Estimates for ideal, clean interfaces

formula; method; remark; work of interfacial separation [J m⁻²]
rhombohedral Ti5Al2C3(0001) grown on cubic TaIr3(111); ML-predicted r2SCAN+rVV10; -; 5.2
ZrSi2-type HfGe2(001) grown on cubic GaP(110); ML-predicted r2SCAN+rVV10; this method failed a lab check: work of separation; 1.1
hexagonal Ta4AlC3(0001) grown on orthorhombic RuAs2(001); ML-predicted r2SCAN+rVV10; this method failed a lab check: work of separation; 4.2
palmierite-type Ba3V2O8(0001) grown on trigonal HfS2(0001); ML-predicted r2SCAN+rVV10; -; 0.3